Values estimated by a neural network for possibly hypothetical materials.

| Formula | Space group | System | Functional | Remark | Result |
|---|---|---|---|---|---|
| La3O4 (011) | Pnma, orthorhombic | from the bulk band edges | ML-HSE06 | - | ionization energy 2.77 eV |
| TiCoCu2 (101) | Pmmn, orthorhombic | - | ML-r2SCAN | - | work function 4.35 eV |
| IrTa3O9 (11-20) | P6322, hexagonal | from the bulk band edges | ML-HSE06 | - | ionization energy 7.22 eV |
| Bi3AlN4 | Cm, monoclinic | nitrogen on the aluminum site (N_Al) | ML-HSE06 | further charges may be stable | transition level above valence band (+1/0) 0.85 eV |